Surrogate-model predictions

## 3C-SiC, complex of C replacing a Si atom and Nb replacing a C atom
surrogate HSE06 results
binding energy, neutral complex from neutral partners: 1.78 eV

## wurtzite AlN, In on Al's site next to Sn on Al's site
ML-predicted HSE06 results
remark: shallow levels aren't counted
location of ε(+1/-1) above the valence band edge: 4.44 eV

## Hf0.5Zr0.5O2 in hafnia's polar orthorhombic form, with Hf and Zr in alternate (001) planes, indium atom occupying a zirconium site next to substitutional strontium on the hafnium sublattice
ML-estimated HSE06 results
Fermi-level-dependent binding energy at the host's own trapped hole's level: 0.21 eV

## beta-Ga2O3, Ba_Ga-In_Ga pair
estimated HSE06 results
binding energy at E_F = the host's own trapped hole's level: 0.08 eV

## low quartz (SiO2), As_Si-B_Si complex
surrogate HSE06 results
remark: shallow levels aren't counted
ε(+1/0) above the valence band maximum: 0.73 eV

## CdTe, interstitial Sn atoms in charge state +2, zinc-blende
surrogate r2SCAN results
migration barrier: 0.87 eV

## Y3Al5O12, interstitially diffusing Br in charge state +1, garnet
ML-HSE06 results
activation energy for migration: 1.05 eV

## wurtzite GaN [P63mc], Ge substituting for Ga paired with a single W atom replacing Ga at nearest-neighbour distance
estimated HSE06 results
binding energy (positive if they attract) (Fermi level at the conduction band's bottom): 0.05 eV

## monoclinic HfO2, phosphorus in place of one hafnium atom next to interstitial beryllium
ML-predicted HSE06 results
remark: shallow levels aren't counted
distance of the +1/-1 level below the conduction band: 1.43 eV

## alpha-quartz GeO2 [P3121], Sb_Ge substitutional defect adjacent to an extra Li atom between lattice sites
ML-HSE06 results
neutral-state association energy: 2.24 eV

## ZnSe, Zr_Zn–V_Zn complex carrying total charge -2, zinc-blende
ML-predicted HSE06 results
hopping barrier for long-range diffusion: 1.75 eV

## rutile TiO2, Mo on Ti's site next to a vacancy of Ti
ML-HSE06 results
energy gain upon Mo_Ti(+2) + v_Ti(0) → Mo_Ti–v_Ti(+2): 0.21 eV

## InGaZnO4 [P2/m], nearest-neighbour configuration of the Ge_In substitutional defect and an interstitial N atom, an ordered alloy
estimated HSE06 results
remark: shallow levels aren't counted
transition level above valence band (+1/0): 1.83 eV

## zinc-blende GaAs, B on Ga's site next to P on As's site
estimated HSE06 results
binding energy of the neutral pair: -0.12 eV

## bulk 2H-WSe2, nearest-neighbour pair of Sc on the W sublattice and interstitial C
ML-estimated HSE06 results
reaction energy gain for Sc_W(-2) + C_i(+1) → Sc_W–C_i(-1): 1.56 eV

## α-Al2O3, tin at an aluminum site paired with tin replacing an aluminum atom
surrogate HSE06 results
binding energy when E_F lies at the conduction band's bottom: 0.12 eV